The ML-estimated formation energy of Pr<sub>2</sub>TeO<sub>5</sub> is -2.81 eV per atom.
Near room temperature, the ML-estimated melting temperature of AsK2RbS4 is 879 K.
We study Li<sub>4</sub>SnS<sub>4</sub>, whose ML-estimated electron effective mass is 0.60 m0.
The ML-estimated static relative permittivity of Al<sub>0.57</sub>Sc<sub>0.43</sub>N (P6<sub>3</sub>mc, no. 186) lies near 25.6.
# room-temperature ML-estimated hardness for VWC2
value = '27.2 GPa'
Here, Sr3PrRu2O9 (P63/mmc) has an ML-estimated lattice constant a of 6.7 Å.
Update: SrMg ML-estimated formation enthalpy is -0.10 eV/atom.